Within an ML model of a dielectric-dependent hybrid+SOC, PbZrO3/Ba0.5Sr0.5TiO3 on Ba0.5Sr0.5TiO3(001) (remark: this method failed a lab check) is found to have an electron barrier from the first layer into the second of -0.5 eV.